Surrogate-model predictions

Calculations on the (Nb_Ga–In_Ga) defect complex in gallium phosphide (GaP) with estimated HSE06 yield an association energy (In_Ga× + Nb_Ga•• ⇌ (In_Ga–Nb_Ga)••, positive = bound) of 0.04 eV.